ML-r2SCANh gives monoclinic potassium barium uranium oxide K3Ba2UO6 [C2/m, monoclinic] a formation energy of -2.71 eV per atom.
ML-r2SCAN meta-GGA gives monoclinic TlAgFe2Se2S2 [C2/m, monoclinic] an elastic shear modulus of 9.1 GPa.
ML-r2SCAN meta-GGA gives orthorhombic AgAu4I4Cl [I2_12_12_1, orthorhombic] a hole mass of 1.23 m₀.
ML-r2SCAN+rVV10 with HSE06 band edges gives Pnma BeAl2O4(100) on P63/mmc MoS2(0001) a valence band lineup (BeAl2O4 measured from MoS2) of -0.94 eV.
ML-DD-RSH-CAM predicts that a missing In atom (V(In)) in tetragonal ordered In0.5Al0.5Sb [I-42d, tetragonal] (remark: further charges may be stable) has a (0/+1) defect level above the top of the valence band of 0.32 eV.
ML-r2SCAN with hybrid band edges predicts that the amorphous Nd0.9Pr0.1O1.5/Ge interface (remark: a learned potential made the glass; this method failed a lab check; 4f levels left out) has a conduction band lineup (Nd0.9Pr0.1O1.5 measured from Ge) of 2.46 eV.
ML-r2SCAN+rVV10 predicts that monoclinic ordered LaSb0.2P0.8 [C2/m, monoclinic] has an elastic shear modulus of 42.9 GPa.
ML-r2SCAN+rVV10 with HSE06 band edges gives AlGaN2 (010) [wurtzite (10-10)] on Th3N4 (0001) a valence band lineup (AlGaN2 measured from Th3N4) of -1.29 eV.
ML-r2SCAN meta-GGA gives tetragonal titanium scandium aluminum nitride TiSc2AlN [P4/mmm, tetragonal] a formation energy of -1.13 eV per atom.
ML-r2SCAN+rVV10 gives the (001) surface of GeYTe6 [C2/m] a surface formation energy of 0.18 J m-2.
ML-r2SCAN+rVV10 with HSE06 band edges gives ZnSiO3 (110) on InS (010), coincidence cell 2 a valence band lineup (ZnSiO3 measured from InS) of -2.45 eV.
ML-r2SCAN meta-GGA gives Co7B [Fm-3m] a Drude plasma frequency of 4.17 eV.